# Machine-learning estimates (not simulated directly)

- Rb₂LiB₁₂H₁₃ (No. 202), evaluated at temperature T = 300 K: ML-DFT-r2SCAN isotopically pure lattice thermal conductivity 0.79 W/(m K)
- AlN (10-10) with a TiPt₃ overlayer: ML-DFT-r2SCAN interfacial energy 1.98 J/m^2